LiAg$_{2}$SbS$_{4}$ [I$\bar{4}$2m], at a temperature of 300 K
functional: ML-r²SCAN+rVV10
isotopically pure lattice thermal conductivity: 0.6 W/(m K)

MgSiAs$_{2}$ [I$\bar{4}$2d]
functional: ML-r²SCAN+rVV10
mean lattice thermal conductivity with one isotope of each element at 300 K by the Boltzmann equation in r2SCAN: 20 W/(m K)

CsRbEr2S4 [P21/c], at 300 K
functional: ML-r²SCAN+rVV10
isotopically pure lattice thermal conductivity: 2.6 W/(m K)

CaMg$_{5}$Bi$_{4}$ [P$\bar{3}$m1]
functional: ML-r²SCAN+rVV10
mean lattice thermal conductivity with one isotope of each element at 300 K by the Boltzmann equation in r2SCAN: 1.4 W/(m K)

AuMn$_{2}$AlTe$_{4}$ [P3]
functional: ML-DFT (r2SCAN)
mean lattice thermal conductivity with one isotope of each element at 300 K by the Boltzmann equation in r2SCAN: 0.9 W/(m K)

Sr2GeO4 [P1]
functional: ML-DFT (r2SCAN)
mean lattice thermal conductivity with one isotope of each element at 300 K by the Boltzmann equation in r2SCAN: 1.4 W/(m K)

Ca$_{4}$BiSbO [I4mm], at a temperature of 300 K
functional: ML-r²SCAN+rVV10
isotopically pure lattice thermal conductivity: 3 W/(m K)

CaPb$_{2}$S$_{3}$ [C2/m], at a temperature of 300 K
functional: ML-r²SCAN+rVV10
isotopically pure lattice thermal conductivity: 1.6 W/(m K)